formula & symmetry & case & functional & result \\
\hline
interface between PtSn and 3C-SiC(110) & - & - & ML-r²SCAN & interface energy 1.89 J/m² \\
CsKS6Te6 & Imm2 & - & ML-r2SCAN+rVV10 & formation energy -0.35 eV/atom \\
BaCa2Se4Zn & P21/m & - & ML-HSE06 & estimated band gap 2.56 eV \\
Ge2YZn4 & Cmc21 & (110) surface & ML-RPBE & adsorption energy of H by RPBE -0.08 eV \\